{"formula": "BaLaSbTe", "sg": "R3m, rhombohedral", "xc": "ML-r²SCAN+rVV10 and r²SCAN", "Fröhlich electron-phonon coupling parameter for holes": 1.06}